Learned estimates of DFT results for possibly hypothetical materials (not simulated directly).

Task: estimate the ML-r²SCAN+U and HSE06 result for trigonal SrCo2F6 in P-31m.
Answer: electronic permittivity 2.1

Task: estimate the ML-HSE06 result for orthorhombic TlAg47Se12S12 in Amm2.
Answer: electronic permittivity 8

Task: estimate the ML-r²SCAN result for orthorhombic zinc borate phosphate in Pna21.
Answer: electronic permittivity by r2SCAN 3.1

Q: What does ML-HSE06 give for C2H6ONCl in P21/m?
A: The electronic permittivity is 2.5.

Task: estimate the ML-HSE06 result for monoclinic CuC4ONH7Cl in C2/m.
Answer: electronic permittivity 2.7

Task: estimate the ML-HSE06 result for monoclinic MoAsO4 in P21/c.
Answer: electronic permittivity 4.2

Task: estimate the ML-r²SCAN result for orthorhombic Ba4Sb4Se11 in Pnnm.
Answer: electronic permittivity 9

Task: estimate the ML-r²SCAN result for P5SbO15 in P4/n.
Answer: electronic permittivity 2.8